# ML estimates for possibly hypothetical materials (not first-principles results)

formula; functional; γ_int [J m⁻²]
Ni2P on InAs(001); ML-r2SCAN meta-GGA; 0.93
MgAg on Ga2AsP(001); ML-r2SCAN meta-GGA; 0.52
film of ScSi on O-terminated diamond(001); ML-r2SCAN meta-GGA; -5.05
film of Nb3Ge on AlGaN2(0001); ML-r2SCAN meta-GGA; 0.70
film of WSi2 on Ga2AsP(110); ML-r2SCAN meta-GGA; 1.88
ZrSi on α-Ga2O3(0001); ML-r2SCAN meta-GGA; -2.80
film of Ta3Sb on InAs(001); ML-r2SCAN meta-GGA; 0.71
film of AuGa on diamond(111); ML-r2SCAN meta-GGA; 3.50
film of Gd5Si3 on 4H-SiC(0001); ML-r2SCAN meta-GGA; 1.56
film of Nb3In on GaSb(001); ML-r2SCAN meta-GGA; 0.59
film of Pd2As on GaP(001); ML-r2SCAN meta-GGA; 0.62
film of LaSi2 on GaN(000-1); ML-r2SCAN meta-GGA; 0.49
film of Pt3Sn on O-terminated diamond(110); ML-r2SCAN meta-GGA; 2.28
IrTe2 on AlGaSb2(110); ML-r2SCAN meta-GGA; 0.32
film of HfAl3 on GaP(001); ML-r2SCAN meta-GGA; 0.88
film of YIn on BeTe(110); ML-r2SCAN meta-GGA; -0.81